Machine-learning estimates for materials that may not exist:

[ML-HSE06 with spin–orbit coupling] In0.3125Ga0.6875As0.75Sb0.25/AlAs0.25P0.75 on GaAs(001) (remark: this method failed a lab check): hole barrier from the first layer into the second = 1.33 eV
[ML-HSE06 with spin–orbit coupling] junction between In0.75Ga0.25P and In0.125Al0.4375Ga0.4375P grown on GaAs(001) (remark: this method failed a lab check): hole barrier from the first layer into the second = 0.20 eV
[ML-HSE06 with spin–orbit coupling] junction between InP and In0.5Al0.0625Ga0.4375As grown on InP(110) (remark: this method failed a lab check): hole barrier from the first layer into the second = -0.42 eV
[ML-HSE06 with spin–orbit coupling] junction between GaSb and In0.5625Al0.4375As0.6875Sb0.3125 grown on InP(001) (remark: this method failed a lab check): hole barrier from the first layer into the second = 0.64 eV
[ML-HSE06 with spin–orbit coupling] junction between InAs0.8125P0.1875 and In0.5Al0.4375Ga0.0625As0.875Sb0.125 grown on GaSb(001) (remark: this method failed a lab check): hole barrier from the first layer into the second = -0.07 eV
[ML-HSE06 with spin–orbit coupling] junction between In0.25Al0.3125Ga0.4375N and Al0.875Ga0.125N grown on GaN(0001) (remark: this method failed a lab check): hole barrier from the first layer into the second = 0.54 eV
[ML-HSE06 with spin–orbit coupling] Al0.5Ga0.5As/In0.0625Ga0.9375As0.8125P0.1875 on GaAs(001) (remark: this method failed a lab check): hole barrier from the first layer into the second = -0.23 eV
[ML-HSE06 with spin–orbit coupling] junction between GaP and Al0.875Ga0.125As grown on In0.325Ga0.675As(110) (remark: this method failed a lab check): hole barrier from the first layer into the second = 0.21 eV
[ML-HSE06 with spin–orbit coupling] Cd0.75Mg0.25Se/Hg0.25Mg0.75Se on InP(110) (remark: this method failed a lab check): hole barrier from the first layer into the second = 0.21 eV
[ML-HSE06 with spin–orbit coupling] junction between GaAs0.0625Sb0.9375 and In0.5Al0.5As0.0625P0.9375 grown on InP(001) (remark: this method failed a lab check): hole barrier from the first layer into the second = 1.33 eV
[ML-HSE06 with spin–orbit coupling] junction between Al0.875Ga0.125As0.75Sb0.25 and Zn0.4375Cd0.5625S0.6875Te0.3125 grown on InP(001) (remark: this method failed a lab check): hole barrier from the first layer into the second = 0.56 eV
[ML-HSE06 with spin–orbit coupling] junction between InP and ZnSe grown on InP(001) (remark: this method failed a lab check): hole barrier from the first layer into the second = 0.24 eV
[ML-HSE06 with spin–orbit coupling] junction between Si0.15625Ge0.84375 and Si0.75Ge0.25 grown on Si0.75Ge0.25(001) (remark: this method failed a lab check): hole barrier from the first layer into the second = 0.62 eV
[ML-HSE06 with spin–orbit coupling] junction between In0.25Ga0.75As0.75Sb0.25 and In0.625Ga0.375As grown on Zn0.125Cd0.875Se(001) (remark: this method failed a lab check): hole barrier from the first layer into the second = 0.26 eV
[ML-HSE06 with spin–orbit coupling] junction between InAs0.9375Sb0.0625 and InAs0.8125P0.1875 grown on GaAs(110) (remark: this method failed a lab check): hole barrier from the first layer into the second = 0.21 eV
[ML-HSE06 with spin–orbit coupling] junction between In0.75Ga0.25As and InAs0.875Sb0.125 grown on InP(001) (remark: this method failed a lab check): hole barrier from the first layer into the second = -0.26 eV